Surrogate-model predictions

With ML-HSE06 hybrid DFT, we obtain for the zinc-manganese pair (Zn_Ge–Mnᵢ) in diamond-cubic germanium (space group Fd3̄m) an Eb for neutral pair from neutral constituents (> 0 is attractive) of 2.32 eV.

Calculations on the carbon-copper pair (C_O–Cu_Hf) in HZO (HfZrO₄) (space group Pc) (modeled as an ordered alloy) with ML-predicted HSE06 hybrid DFT yield an Eb for (C_O-Cu_Hf)[5−] from C_O[2−] + Cu_Hf[3−] (> 0 is attractive) of -0.69 eV.